film of PtSi(100) on Ag2BaS2(0001) by ML-r2SCAN+rVV10 with HSE06 band edges (remark: this method failed a lab check) → n-type SBH 0.61 eV
Si0.65P0.13Ga0.12Ca0.1Ox glass by ML-r2SCAN+rVV10 (remark: a learned potential made the glass) → formation energy E_f -2.82 eV atom⁻¹
monoclinic Sr2NbVO6 in C2/m, no. 12, (101) surface plane by ML-r2SCAN+U → IP 3.41 eV
monoclinic Ag2GeO3 in Cm, no. 8 by ML-DFT-r2SCAN → κL (avg., isotopically pure, 300 K, r2SCAN-BTE) 1.48 W m⁻¹ K⁻¹
rhombohedral Gd6UO12, (0001) surface plane, from the bulk band edges by ML-DFT-HSE06 → IP 6.78 eV
MgVO3 in P-1 by ML-r2SCAN+U → modulus of rigidity 89 GPa
tetragonal La2MgOsO6 in I4/m, no. 87 by ML-DFT-r2SCAN → conduction-band effective mass 3.4 mₑ
NbIr3 on c-BN(110) by ML-DFT-r2SCAN → γ_int 4.18 J m-2
stack of two GaSiTe monolayers by ML-r2SCAN+rVV10 (remark: this method failed a lab check) → reversible work of separation per unit interface area 0.255 J m-2
LaRhPdSi2 in I-4m2 by ML-DFT-r2SCAN → plasma frequency 4.38 eV
tetragonal Ba5V14Al12 in P-4m2, no. 115 by ML-DFT-r2SCAN → formation energy -0.12 eV atom⁻¹
amorphous Sb23Ge8Se69 by ML-r2SCAN+D3 (remark: a learned potential made the glass) → predicted electronic band gap ignoring tail states 1.33 eV
monoclinic SrGe2O5 in Pc, no. 7 by ML-DFT-HSE06 → formation energy -2.09 eV atom⁻¹
orthorhombic ordered MgGe0.5Si0.5I2 in Pmn21, no. 31 by ML-DFT-r2SCAN → static k value 9.2
C13H9ClO4 in P21 by ML-r2SCAN+rVV10 → hole effective mass mp* 8.1 mₑ
Ti in P63/mmc, dilute Sc solute by ML-DFT-r2SCAN → heat of solution with respect to the pure elemental solute 0.44 eV
Ta4AlIr24Pd3 in P4mm by ML-DFT-r2SCAN → predicted band-gap energy 0.00 eV
RbHgCl5 in C2/m by ML-DFT-r2SCAN (remark: without LO-TO splitting) → maximum zone-center phonon frequency (no LO-TO splitting) 365 cm⁻¹
tetragonal YNbO4 in I41/a, no. 88, Cr-on-Nb substitution (CrNb) by ML-DFT-HSE06 (remark: further charges may be stable) → donor level (0/+1) above Ev 1.74 eV
Ti2Pt2SnGe in Pm, Sn vacancy, in the growth that favours it most by ML-r2SCAN with HSE06 band edges (remark: further charges may be stable) → ΔHf (EF = E_VBM + Eg/2) 3.33 eV
1L-GaTe/W(111) interface by ML-r2SCAN+rVV10 → unrelaxed work of separation W_sep 3.29 J m-2
Sn(100)/ScB2(10−11) (aluminium diboride type) stack by ML-r2SCAN+rVV10 (remark: this method failed a lab check) → interfacial cleavage energy 1.84 J m-2
triclinic Ba2Y4Al9AgPt3 in P1, no. 1 by ML-DFT-r2SCAN → modulus of rigidity 40.7 GPa
monoclinic Ag3NiVO5 in P2/c, no. 13 by ML-r2SCAN+U → predicted band-gap energy 0.93 eV